Estimates for ideal, clean interfaces

ML-predicted r2SCAN+rVV10 run on ThNi₂ (0001) deposited on NdPt₂ (111) finished: ideal work of separation = 3.78 J m⁻²